Surrogate-model predictions

W(110)/O-ended PtCoO₂(0001) (delafossite structure) interface by ML-estimated r2SCAN+rVV10 (remark: this method has passed no lab check, and failed one on pairs that react) => interfacial work of separation 4.21 J/m²